PdAs bilayer / ML-r2SCAN+rVV10 (remark: this method failed a lab check) / work of adhesion: 0.529 J m⁻²
Y$_5$Si$_3$/GaN(000$\bar{1}$) interface / ML-DFT-r2SCAN / interface energy: 0.26 J m⁻²
MgZr$_7$Ni$_{48}$Rh$_8$ [No. 38] / ML-DFT-r2SCAN / Drude plasma frequency: 2.58 eV
Rh$_2$Se$_3$ [No. 15] / ML-DFT-r2SCAN / G-modulus: 55 GPa
V$_3$Co$_{20}$B$_6$ [No. 225], pair of B_Co and Co_B antisite defects, charge: 0 / ML-DFT-r2SCAN / close anti-site pair energy: 1.96 eV
Tm$_2$O$_3$(110) on a SmSI(0001) substrate / ML-r2SCAN+rVV10 (remark: this method failed a lab check) / interfacial work of separation: 0.29 J m⁻²
In$_{0.125}$Al$_{0.1875}$Ga$_{0.6875}$Sb/ZnTe heterostructure, coherently strained to (001)-oriented AlP / ML-HSE06+SOC (remark: this method failed a lab check) / valence band offset of the first layer with respect to the second layer: 0.84 eV
Na$_3$La(SO$_4$)Te [No. 198] / ML-DFT-r2SCAN / predicted band-gap energy: 3.68 eV
SrAgAu [No. 62], (0 0 1) surface plane / ML-DFT-r2SCAN / work function φ: 3.07 eV
Ba$_6$Y$_3$GaO$_{12}$ [No. 82], (1 1 0) surface plane, from the bulk band edges / ML-DFT-HSE06 / E$_{vac}$ − E$_{VBM}$: 4.48 eV
Si$_3$N$_4$(0001) (α-silicon nitride type)/CuPd(110) interface / ML-r2SCAN+rVV10 with HSE06 band edges / n-type Schottky barrier: 4.19 eV
MnNbAl$_4$ZnCo$_2$ [No. 1] / ML-DFT-r2SCAN / K$_0$: 132 GPa
La$_2$W$_2$Si$_2$C [No. 12] / ML-DFT-r2SCAN / Drude plasma frequency: 2.17 eV
amorphous Nb42La26Zr19Bi13 oxide / ML-r2SCAN+rVV10 (remark: a learned potential made the glass) / formation energy E$_f$: -3.11 eV per atom
Mg$_3$Ge [No. 194], pair of Mg_Ge and Ge_Mg antisite defects, charge: 0 / ML-DFT-r2SCAN / close anti-site pair energy: 1.06 eV
amorphous silicon-hydrogen (63 at.% Si and 37 at.% H, mass density 1.820 g cm⁻³) / ML-r2SCAN+rVV10 (remark: a learned potential made the glass) / elastic modulus (E): 54 GPa